Estimates, from a fitted model

Each compound, then its ML-estimated thermal conductivity [W/(m K)]
MgAs2Sn 5.6
BaNaCl3 1.05
BaSrCdAs₂ 1.12
Sc₀.₉₈Dy₀.₀₂BO₃ 17.9
La₀.₉₇Nd₀.₀₃S₁.₉₆ (#205) 1.49
ZrCoPd 13.4
Ba₃In₂N₄ (#52) 2.06
CsSn0.05Pb0.95F3 0.66